Values estimated by a neural network for known or invented materials

| crystal | symmetry | case | method | remark | result |
|---|---|---|---|---|---|
| C$_{8}$H$_{8}$N$_{2}$Na$_{2}$O$_{14}$U | No. 2 | - | ML-hybrid DFT (HSE06) | - | ion-clamped dielectric constant 2.6 |
| K4SnO4 | P-1 | Ga on Sn's site | ML-hybrid DFT (HSE06) | further charges may be stable | transition level ε(-1/0) measured from the VBM 1.8 eV |